Surrogate-model predictions

We ran ML-predicted r2SCAN+rVV10 on Pm-3m ScPt3(111) on Pmmn RuB2(001) and found that its separation work is 3.7 J/m². When MnSb (10-10) grown on CoAsS (010) is calculated with ML-predicted r2SCAN+rVV10 (remark: this method failed a lab check: work of separation), the separation work is 1.2 J/m². We ran ML-predicted r2SCAN+rVV10 on P63/mmc Nb2AlC(0001) on Pm-3m VRh3(100) and found that its separation work is 5.8 J/m². We ran ML-predicted r2SCAN+rVV10 on TaSi2 (10-11) grown on RbYS2 (0001) (remark: this method failed a lab check: work of separation) and found that its separation work is 0.4 J/m². We ran ML-predicted r2SCAN+rVV10 on LaGa2 (0001) grown on BaO2 (001) (remark: this method failed a lab check: work of separation) and found that its separation work is 5.6 J/m². When Ti2GaC (0001) grown on VRh3 (100) is calculated with ML-predicted r2SCAN+rVV10, the separation work is 5.5 J/m². When IrGe (101) grown on LuRh2 (111) is calculated with ML-predicted r2SCAN+rVV10, the separation work is 3.7 J/m². When P213 PdGa(100) on C2/c LiTa3O8(110) is calculated with ML-predicted r2SCAN+rVV10 (remark: this method failed a lab check: work of separation), the separation work is 0.6 J/m². When Mo5Ge3 (110) grown on Nb3Al2C (100) is calculated with ML-predicted r2SCAN+rVV10, the separation work is 3.9 J/m². We ran ML-predicted r2SCAN+rVV10 on Nb3Sn (100) grown on LiO (11-20) (remark: this method failed a lab check: work of separation) and found that its separation work is 6 J/m². We ran ML-predicted r2SCAN+rVV10 on CuS2 (100) grown on ZnGa2O4 (110) (remark: this method failed a lab check: work of separation) and found that its separation work is 0.7 J/m². When CaCd2Sb2 (0001) grown on Cu2ZnGeSe4 (001) is calculated with ML-predicted r2SCAN+rVV10, the separation work is 0.6 J/m². We ran ML-predicted r2SCAN+rVV10 on RuS2 (100) grown on RuGa2 (001) and found that its separation work is 1.9 J/m². We ran ML-predicted r2SCAN+rVV10 on VFeSb (110) grown on Ba3MgNb2O9 (10-12) and found that its separation work is 1.5 J/m². We ran ML-predicted r2SCAN+rVV10 on CoSi (100) grown on InAs (110) (remark: this method failed a lab check: work of separation) and found that its separation work is 1.3 J/m². We ran ML-predicted r2SCAN+rVV10 on Ni (001) deposited on ScB2 (10−11) (remark: this method has passed no lab check, and failed one on pairs that react) and found that its ideal work of separation (W_sep) is 4.2 J/m². We ran ML-predicted r2SCAN+rVV10 on Pt3Sn (111) deposited on MoB2 (10−14) (remark: this method has passed no lab check, and failed one on pairs that react) and found that its ideal work of separation (W_sep) is 3.5 J/m². We ran ML-predicted r2SCAN+rVV10 on Ir (001) deposited on ZrSiO4 (101) (remark: this method failed a lab check: a work of adhesion's change between two substrates) and found that its ideal work of separation (W_sep) is 1.6 J/m². We ran ML-predicted r2SCAN+rVV10 on Fm-3m PbSe(110) on Pnma GeSe(001) and found that its separation work is 0.4 J/m². We ran ML-predicted r2SCAN+rVV10 on Pb (100) grown on Ba2ZrO4 (001) (remark: this method failed a lab check: work of separation) and found that its separation work is 0.5 J/m². When WC (11-20) grown on SiO2 (100) (P4_12_12) is calculated with ML-predicted r2SCAN+rVV10 (remark: this method failed a lab check: work of separation), the separation work is 2.9 J/m². When NdB6 (111) grown on MoC (10-10) is calculated with ML-predicted r2SCAN+rVV10, the separation work is 3.1 J/m². We ran ML-predicted r2SCAN+rVV10 on tetragonal MoO2 (100) grown on CrB4 (001) and found that its separation work is 2.9 J/m². We ran ML-predicted r2SCAN+rVV10 on Sc2C (0001) grown on Pd (111) and found that its separation work is 4.8 J/m². When PbSe (110) grown on tetragonal BaTiO3 (210) is calculated with ML-predicted r2SCAN+rVV10, the separation work is 0.9 J/m². When Au (111) grown on Rb2SnCl6 (100) is calculated with ML-predicted r2SCAN+rVV10 (remark: this method failed a lab check: work of separation), the separation work is 0.3 J/m². We ran ML-predicted r2SCAN+rVV10 on MgB2 (10-10) grown on W5Si3 (101) and found that its separation work is 4.2 J/m². When P21212 Pd7Se4(100) on I4/mmm Bi2O2Se(112) is calculated with ML-predicted r2SCAN+rVV10 (remark: this method failed a lab check: work of separation), the separation work is 1.2 J/m². When TiO (20-1) grown on LaAsTe (101) is calculated with ML-predicted r2SCAN+rVV10 (remark: this method failed a lab check: work of separation), the separation work is 1.4 J/m². When P6/mmm YbSi2(11-20) on Pm-3m PaIr3(100) is calculated with ML-predicted r2SCAN+rVV10, the separation work is 5 J/m². We ran ML-predicted r2SCAN+rVV10 on Ag (110) grown on PtGeSe (100) (remark: this method failed a lab check: work of separation) and found that its separation work is 1.5 J/m². When Al3Sc (111) deposited on MoSi2 (101) is calculated with ML-predicted r2SCAN+rVV10 (remark: this method has passed no lab check, and failed one on pairs that react), the ideal work of separation (W_sep) is 2.8 J/m².